Estimates for ideal, clean interfaces

Formula  Method  Remark  W_sep [J m⁻²]
orthorhombic InGaN2 (010) [wurtzite (10-10)]/tetragonal WO3 (001) stack  estimated r2SCAN+rVV10  -  0.91
cubic LaZn (111)/cubic NdMg2 (111) stack  estimated r2SCAN+rVV10  -  1.86
tetragonal MnPt (001)/tetragonal AgIn5Se8 (001) stack  estimated r2SCAN+rVV10  this method failed a lab check: work of separation  1.81
cubic Ag (100)/tetragonal BaSrTi2O6 (110) [perovskite (100)] stack  estimated r2SCAN+rVV10  this method failed a lab check: work of separation  1.16
cubic InTe (100)/cubic TiRe (100) stack  estimated r2SCAN+rVV10  -  2.83
cubic K3AuO (110)/cubic InP (110) stack  estimated r2SCAN+rVV10  -  0.35
P63/mmc Ti2AlN(0001) on P4/mbm YB4(100)  estimated r2SCAN+rVV10  -  2.99
Pb(111) on B-ended NbB2(0001) (aluminium diboride structure)  estimated r2SCAN+rVV10  this method has passed no lab check, and failed one on pairs that react  1.66